Rough figures, taken from calculations and perturbed at random

4H-carborundum, vacancy-scandium pair (V_Si–Sc_Si) / approximate HSE06 (remark: Sc_Si–v_Si(-4) may not be converged; Sc_Si–v_Si can rearrange into a lower defect; v_Si can rearrange into a lower defect) / pairing energy for (Sc_Si–V_Si)′′′′ from Sc_Si′ + V_Si′′′ (positive if bound) -0.61 eV
monoclinic hafnium(IV) oxide, nitrogen-carbon pair (N_O–C_O) / approximate HSE06 (remark: the host may rearrange around C_O–N_O(+5); the host may rearrange around C_O(+6); C_O(+6) may not be converged; a level of C_O–N_O may be missing) / pairing energy for (C_O–N_O)••••• from C_O•••••• + N_O′ (positive if bound) 3.31 eV